Compound	Symmetry	System	Theory	Remark	Result
Cs2PtS2	No. 71	(010)-oriented surface, from the bulk band edges	ML-HSE06	-	ionization potential 4.63 eV
Rb2MgI2Cl2	No. 139	-	ML-r²SCAN+rVV10	-	formation energy per atom -1.92 eV/atom
P (phosphorus)	No. 141	Mn as a dilute alloying solute	ML-r²SCAN	-	impurity solution energy relative to its pure element -0.43 eV
orthorhombic Ag3PSe4(010) on top of orthorhombic CoAsS(100), coincidence cell 2	-	-	ML-r²SCAN+rVV10 with HSE06 band edges	-	valence band step from the substrate to the film 0.25 eV
TiZn2CdSiO7	No. 13	calculated at 300 K	ML-r²SCAN	-	monoisotopic lattice thermal conductivity 3.15 W m-1 K-1
InS2	No. 14	indium vacancy defect	ML-HSE06	further charges may be stable	(+1/0) CTL above the VBM 0.53 eV
trigonal Co2AlSi2(11-20)/cubic Ge(110) interface, coincidence cell 2	-	-	ML-r²SCAN+rVV10	this method failed a lab check	work of separation per unit area 2.21 J/m2
Al (aluminum)	No. 12	La as a dilute alloying solute	ML-r²SCAN+rVV10	-	impurity solution energy relative to its pure element 0.17 eV
β-Ga0.5Al1.5O3/β-AlGaO3 heterostructure, pseudomorphic on β-Ga2O3(−201)	-	-	an ML model of a dielectric-dependent hybrid+SOC	this method failed a lab check	valence band step from the second layer to the first layer -0.18 eV
HgNbO3	No. 221	-	ML-r²SCAN+U	-	ε_∞ 7.50
Fm-3m Co(110) on I-42d CuGaTe2(110)	-	-	ML-r²SCAN+rVV10	this method failed a lab check	work of separation per unit area 2.21 J/m2
orthorhombic SnS(100) on top of tetragonal AlGaAs2(100) [zincblende (110)]	-	-	ML-r²SCAN+rVV10 with HSE06 band edges	-	valence band step from the substrate to the film -0.07 eV
ruthenium in gold at 900 K	-	-	ML-r²SCAN	-	free energy of solute segregation to grain boundaries -0.11 eV
amorphous gallium-germanium-tellurium (35 at.% Ga, 58 at.% Ge and 7 at.% Te)	-	-	ML-r²SCAN+rVV10	a learned potential made the glass	density (d) 5.40 g/cm3
Ba5Nd3F19	No. 160	(11-20)-oriented surface	ML-r²SCAN	4f levels left out	ionization potential 7.76 eV
TmAgO2	No. 166	calculated at 300 K	ML-r²SCAN	-	monoisotopic lattice thermal conductivity 14.8 W m-1 K-1
NbPd3Al2	No. 123	-	ML-r²SCAN	-	shear modulus μ 69 GPa
C(001) (diamond structure) covered by Sn(100)	-	-	ML-r²SCAN+rVV10	this method failed a lab check	interface separation energy 2.13 J/m2
BaHfMoO6	No. 163	-	ML-r²SCAN	without LO-TO splitting	ω_max(Γ) 752 cm⁻¹
amorphous SiO2/HfO2 interface modified by an oxide layer of 75 at.% Ga and 25 at.% Gd on a cation basis	-	-	ML-r²SCAN	a learned potential made the glass; this method failed a lab check; the HfO2 is largely crystalline	threshold voltage shift -0.056 V
Zn7Ga2S10	No. 160	-	ML-r²SCAN+U	-	shear modulus μ 31.8 GPa
W(110) on Ta-ended TaB2(0001) (aluminium diboride structure)	-	-	ML-r²SCAN+rVV10	this method failed a lab check	interface separation energy 6.21 J/m2
NdCuTe2	P21/c	Te on Cu's site	ML-HSE06	further charges may be stable; 4f levels left out	(0/−1) CTL above the VBM 0.62 eV
amorphous silicon-nitrogen-oxygen-hydrogen (23 at.% Si, 40 at.% N, 15 at.% O and 22 at.% H, ρ = 2.206 g/cm³)	-	-	ML-r²SCAN	a learned potential made the glass	static relative permittivity 5.12
largely disordered Tl3Ir on top of a-HfO2, interfacial oxygen 2 nm⁻²	-	-	ML-r²SCAN	a learned potential made the glass; this method failed a lab check	Φ_m,eff 4.57 eV
AlN(000-1)/PdCoO2 interface	-	-	ML-r²SCAN	-	γ_int -3.69 J/m2
amorphous germanium-antimony-sulfur (20 at.% Ge, 25 at.% Sb and 55 at.% S)	-	-	ML-r²SCAN	a learned potential made the glass	static relative permittivity 14.9
LiCaYS3	C2/m	-	ML-r²SCAN+rVV10	-	hole effective mass m_h* 1.05 m_0
I-42d CuAlSe2(110) on P-3m1 PtSe2(0001)	-	-	ML-r²SCAN+rVV10	this method failed a lab check	work of separation per unit area 0.28 J/m2
Ho2Ge2O7	P41212	at 300 K	ML-r²SCAN	-	monoisotopic lattice thermal conductivity 4.4 W m-1 K-1
rhombohedral ZnGeO3(0001) on top of tetragonal AgYTe2(101)	-	-	ML-r²SCAN+rVV10 with HSE06 band edges	-	valence band step from the substrate to the film -2.82 eV
Mg4Sc4BeTeSe10	P21/c	-	ML-r²SCAN+rVV10	-	hole effective mass m_h* 0.61 m_0